formula, symmetry, theory, remark, top optical phonon [cm⁻¹]
LaSc3O6, Ia-3, ML-r2SCAN, without LO-TO splitting, 645
Ag₂FeSnSe₄, Pmn2₁, ML-r2SCAN+rVV10, without LO-TO splitting, 240